Within ML-r2SCAN with HSE06 band edges, the Ta$_2$B/Si (110) interface (remark: this method failed a lab check) is found to have an electron barrier height of 0.42 eV.
tetragonal Mo$_2$N (001)/tetragonal Ba$_2$OTe (001) was studied in ML-r2SCAN+rVV10 (remark: this method failed a lab check), where its W$_{sep}$ equals 0.85 J/m².